Estimates, from a fitted model

Columns: ML-estimated band gap [eV]; ML-estimated highest phonon frequency [cm^-1]; ML-estimated bulk modulus B [GPa]; ML-estimated volume per atom V₀ [Å³]; ML-estimated Debye temperature [K]
K3SrCu7S6: 1.75 307 46.5 19.83 267
RbKTe: 2.73 108 13.6 45.7 137
MgBr0.02Cl1.98 (R-3m): 7.49 349 25.3 22.3 285
Cu1.85Zn0.99Cd0.11SnS4.1: 1.48 353 70 20.2 302
Cd0.32Ni0.68S (P6_3mc): 1.00 368 83 17.23 276
KMg2BCl2O3 (R32): 7.36 1257 32.1 19.90 325
NaIr0.9Mo0.1O3: 0.14 731 114 11.75 358
Ag2ZnGeTe4: 0.80 224 42.5 29.6 177
Rb2ZrI2Cl4: 2.87 308 13.1 34.1 143
Cs2I5.91In0.07Sn0.93: 1.23 172 10.4 44.5 97.6
Sb1.85Y0.15S3: 1.58 335 30.3 24.4 222
AgAuSe4: 0.67 231 37.0 23.1 181
MgAl2Se2S2: 3.66 502 49.6 21.9 316
Nd3BS3O3: 2.55 934 96 17.70 332
SnMg3As3: 0.95 294 49.0 23.6 289
Tl0.15Pb0.85Se: 0.26 75.8 48.4 28.9 159
LiGa0.5In0.5Te2 (I-42d): 1.85 340 29.8 30.5 186
Ce0.08Tb0.92N: 1.39 462 168 15.13 444
InAg1.75Sb5.52Ge0.23Se11: 0.99 229 32.7 26.3 170
HfO1.96F0.04: 5.90 771 201 11.42 475
SrZnSiS4: 4.14 560 44.9 22.8 308
Rb1.95Cs0.05Te: 2.98 89.0 12.9 50.0 119
Ce3Ga2Te3F9: 2.38 468 58 18.66 259
SmPSe2S: 1.89 477 46.4 24.1 220